ML-r²SCAN+rVV10 with HSE06 band edges gives cubic LaSe(100) on a tetragonal TeO$_{2}$(101) substrate (remark: this method failed a lab check) an E$_{c}$ − E$_{F}$ at the interface of 0.88 eV.